# Surrogate-model predictions for materials that may not exist

Within ML-r2SCAN meta-GGA, a (0 0 1)-oriented CoTa₃ surface [No. 59] is found to have a vacuum work function of 4.59 eV.
Ge vacancy (Vac_Ge) diffusion in Ge₃MoO₉ [No. 1] (ion charge: 3, path: the easiest) was studied in ML-HSE06 on a learned potential's paths, where its E_m equals 1.53 eV.